Within ML-HSE06 + spin-orbit coupling, InAs0.9375Sb0.0625/InAs0.3125P0.6875 on InP(001) is found to have a predicted second layer's gap of 1.03 eV.